NbV₅C₄(100) surface in C2/m, No. 12 | an ML model of the study of adsorption in HSE06+D4 (starting from r2SCAN's structures) | HSE06-D4 adsorption energy of CO: -3.70 eV
Ba₂Zn₄GeSi₃(103) surface in P4mm, No. 99 | ML-RPBE | DFT (RPBE) adsorption energy for C*: 3.07 eV
Fe₄Co₂GeSi(001) surface in P4̄m2, No. 115 | ML-r2SCAN | r²SCAN adsorption energy of H: -0.55 eV
Zr₃NiN(021) surface in Cmcm, No. 63 | ML-RPBE | DFT (RPBE) adsorption energy for H*: -1.03 eV
SiMo₄Ge₃(110) surface in I4/mcm, No. 140 | ML-RPBE | DFT (RPBE) adsorption energy for H*: -0.31 eV
YScAl₄(111) surface in F4̄3m, No. 216 | ML-RPBE | DFT (RPBE) adsorption energy for N*: -1.51 eV
La₂B₃Zn(012) surface in Fmmm, No. 69 | ML-RPBE | HCOO adsorption energy (RPBE): -3.06 eV
Ca₃GaN₃(0001) surface in P6₃/m, No. 176 | an ML model of the study of adsorption in HSE06+D4 (starting from r2SCAN's structures) | HSE06+D4 adsorption energy of hydrogen: -0.70 eV
Sc2GaAs in P63/mcm, (11-22) surface | ML-RPBE | CO adsorption energy (RPBE): -1.20 eV
KDyP₄O₁₂(111̄) surface in C2/c, No. 15 | an ML model of the study of adsorption in HSE06+D4 (starting from r2SCAN's structures) | HSE06-D4 adsorption energy of CO: -0.52 eV
PdMoB2 in Amm2, (111) surface | ML-r2SCAN | r²SCAN adsorption energy of S: -1.94 eV
FeCoB₂(110) surface in Pmc2₁, No. 26 | an ML model of the study of adsorption in HSE06 (starting from r2SCAN's structures) | OH adsorption energy (HSE06): -0.45 eV
LaV₂Si₂C(111) surface in P4/mmm, No. 123 | ML-r2SCAN | r²SCAN adsorption energy of O: -2.19 eV
Ta2ReRu in Fm-3m, (110) surface | ML-RPBE | DFT (RPBE) adsorption energy for C*: 1.04 eV
Al₃CoSn₃Pt₂₁(141) surface in Imm2, No. 44 | an ML model of the study of adsorption in HSE06 (starting from r2SCAN's structures) | E_ads(S) from HSE06: -1.63 eV
Ba₃Pt₈Au(101̄1) surface in R3m, No. 160 | an ML model of the study of adsorption in HSE06 (starting from r2SCAN's structures) | CO adsorption energy (HSE06): -2.69 eV